The numbers that follow are not calculations or measurements: all are machine-learned estimates of what the specified method would give. Some random noise has been added.

For the Zn interstitial held at a vacancy whose nearest neighbours include four Mg in diamond-cubic germanium, the ML-predicted HSE06 hybrid DFT sequential binding energy (energy with which the preformed neutral cluster holds one further neutral interstitial) is 3.1 eV.
The entry for B on Si's site next to Ni on Si's site in diamond cubic Si (Fd-3m) records the ML-predicted HSE06 hybrid DFT binding energy of the complex for neutral pair from neutral constituents (energy cost of separating the pair) as about 0.0 eV.
Estimated binding energy of the complex (energy released on pairing) for neutral defects for interstitial Ag next to interstitial Fe in zinc-blende SiGe (F-43m, an ordered alloy) (ML-predicted HSE06 hybrid DFT): 0.5 eV.
For an indium–cadmium defect pair (In_Ge–Cd_Ge) in zinc-blende Si₀.₅Ge₀.₅ (modeled as an ordered alloy), the pair binding energy (isolated defects minus complex) for neutral defects expected from ML-predicted HSE06 hybrid DFT is 0.44 eV.
For the pair binding energy for neutral pair from neutral constituents (positive means attraction) for an Y dopant on a Si site paired with a F dopant on a Si site in zinc blende SiGe (F-43m, ordered arrangement of the alloy atoms), the ML-predicted HSE06 hybrid DFT value is 3.04 eV.
For reference, the ML-predicted HSE06 hybrid DFT E_b for neutral defects (isolated defects minus complex) for H on Si's site next to interstitial Co in zinc-blende SiGe (F-43m, an ordered alloy) is 2.45 eV.
Applied to a defect pair of a zinc substitutional and a gallium substitutional (Zn_{Ge}–Ga_{Ge}) in diamond-cubic germanium (Fd-3m, #227), ML-predicted HSE06 hybrid DFT gives the binding energy (positive if they attract) (between neutral defects) as about 0.08 eV.
The ML-predicted HSE06 hybrid DFT prediction for the pair binding energy (neutral pair from neutral constituents, positive if bound) of the Ta–Pd complex (Taᵢ–Pdᵢ) in silicon-I is about 1.2 eV.
System: the Pt-In pair (Pt<sub>Ge</sub>–In<sub>Si</sub>) in zinc blende SiGe (chemically ordered alloy); functional: ML-predicted HSE06 hybrid DFT; pairing energy (neutral defects, > 0 is attractive): about 0.49 eV.
We consider interstitial Cr next to interstitial O in diamond-cubic Ge (Fd-3m), for which the ML-predicted HSE06 hybrid DFT association energy (positive if bound) for neutral pair from neutral constituents is about 0.4 eV.
If ML-predicted HSE06 hybrid DFT is used for the complex formed by an interstitial Pt atom and a Mg substitutional on Ge in zincblende Si$_{0.5}$Ge$_{0.5}$ (#216, an ordered alloy), the resulting binding energy (positive if they attract) (between neutral defects) is 3.9 eV.
Based on ML-predicted HSE06 hybrid DFT, the trapping energy (energy released when the neutral cluster binds one more neutral interstitial) for the vacancy-dopant cluster Ga4V in diamond-cubic Ge (Fd-3m) after capturing the Nb interstitial is estimated at about 2.8 eV.
The ML-predicted HSE06 hybrid DFT functional places the stepwise interstitial binding energy for an interstitial Ta atom added to a cluster of four Sn substituted next to a vacancy in diamond cubic elemental silicon (remark: all defects neutral) at 1.7 eV.
The entry for Mg on Ge's site next to Ta on Ge's site in zinc-blende SiGe (F-43m, an ordered alloy) records the ML-predicted HSE06 hybrid DFT association energy for neutral defects (isolated defects minus complex) as about 1.6 eV.
In ML-predicted HSE06 hybrid DFT, the interstitial trapping energy (energy before capture minus energy after, neutral charge states throughout) associated with the complex formed when an interstitial Ru atom joins a vacant site bordered by two B in substitutional positions in Ge is 4.7 eV.
The ML-predicted HSE06 hybrid DFT functional places the total neutral-cluster binding energy for a vacancy decorated with two Te and two In on adjacent substitutional sites in diamond-cubic Ge (Fd-3m) at about 6.4 eV.
